Formula	Symmetry	Theory	Result
Ca5Ni2In	I4/mcm, No. 140	ML-DFT (r2SCAN)	formation energy -0.22 eV/atom
Mg3Ir2PtAl3	P-62m, No. 189	ML-DFT (r2SCAN)	predicted band gap 0.00 eV
Tl(10-10) contact to ML PbI2	-	ML-r2SCAN+rVV10	unrelaxed work of separation 0.25 J/m²
ZnGa2Se4	P-42m	ML-r2SCAN and r2SCAN+rVV10	static dielectric constant 9.9